Surrogate-model predictions

[ML-estimated r2SCAN+rVV10] trigonal GeO2(10-10)/monoclinic HfZrO4(102) [ferroelectric hafnia (210)] stack: work of separation W_sep = 2.89 J/m2
[ML-estimated r2SCAN+rVV10] CrB-type TaB(010)/cubic InSb(110) stack (remark: this method failed a lab check: work of separation): work of separation W_sep = 2.87 J/m2
[ML-estimated r2SCAN+rVV10] I4/mmm Pt2Si(100) on Imma NiFe2O4(100) [spinel (110)] (remark: this method failed a lab check: work of separation): work of separation W_sep = 1.69 J/m2
[ML-estimated r2SCAN+rVV10] I4/mmm NbPd3(001) on P63/mmc LaSeF(10-10) (remark: this method failed a lab check: work of separation): work of separation W_sep = 0.91 J/m2
[ML-estimated r2SCAN+rVV10] rhombohedral RbTmO2(10-14)/rhombohedral MgAl2Se4(0001) stack: work of separation W_sep = 0.31 J/m2
[ML-estimated r2SCAN+rVV10] hexagonal AlN(0001)A/orthorhombic GdAlO3(001) stack: work of separation W_sep = 2.86 J/m2
[ML-estimated r2SCAN+rVV10] cubic GaSb(110)/skutterudite CoSb3(110) stack: work of separation W_sep = 1.25 J/m2
[ML-estimated r2SCAN+rVV10] cubic SrHg(100)/cubic NbN(100) stack: work of separation W_sep = 1.25 J/m2
[ML-estimated r2SCAN+rVV10] I4/m Ti5Se4(110) on Im-3m V(110): work of separation W_sep = 2.59 J/m2
[ML-estimated r2SCAN+rVV10] I-42d CuGaS2(101) on P-4m2 AlInAs2(100) [zincblende (110)]: work of separation W_sep = 0.9 J/m2
[ML-estimated r2SCAN+rVV10] orthorhombic Sr3P4(010)/hexagonal GaN(11-20) stack: work of separation W_sep = 0.89 J/m2
[ML-estimated r2SCAN+rVV10] interface between Sb(0001) and YSi(010) (CrB structure) (remark: this method has passed no lab check, and failed one on pairs that react): work of separation W_sep = 1.21 J/m2